{"compound": "cubic ErMg", "space_group": "Pm-3m, No. 221", "method": "ML-DFT (r2SCAN)", "electrical resistivity at 300 K [μΩ·cm]": 32}
{"compound": "orthorhombic IrMg", "space_group": "Pnma, No. 62", "method": "ML-DFT (PBEsol)", "electrical resistivity at 300 K [μΩ·cm]": 26}
{"compound": "rhombohedral BaCaPPd2Si", "space_group": "R3, No. 146", "method": "ML-PBEsol + spin-orbit coupling", "electrical resistivity at 300 K [μΩ·cm]": 55}
{"compound": "hexagonal As2Sc3Te", "space_group": "P63/mmc, No. 194", "method": "ML-PBEsol + spin-orbit coupling", "electrical resistivity at 300 K [μΩ·cm]": 21}
{"compound": "Ca2Ni2Zn", "space_group": "C2/c", "method": "ML-DFT (r2SCAN)", "electrical resistivity at 300 K [μΩ·cm]": 20}
{"compound": "WSb2", "space_group": "Immm", "method": "ML-PBEsol + spin-orbit coupling", "electrical resistivity at 300 K [μΩ·cm]": 55}
{"compound": "rhombohedral B9Ca4Y8", "space_group": "R-3m, No. 166", "method": "ML-DFT (PBEsol)", "electrical resistivity at 300 K [μΩ·cm]": 54}
{"compound": "Ca2PtBi", "space_group": "P4/mmm", "method": "ML-DFT (PBEsol)", "electrical resistivity at 300 K [μΩ·cm]": 20}